Neural-network predictions

ML-r2SCAN with HSE06 band edges run on film of YIn on ZnO(10-10) (remark: this method failed a lab check) finished: hole barrier = 2.77 eV